Surrogate-model predictions

α-quartz SiO2, nearest-neighbour pair of one P atom in place of a host Si atom and Y at a site normally held by Si
functional: estimated HSE06
equilibrium binding energy at the conduction band's bottom: 0.35 eV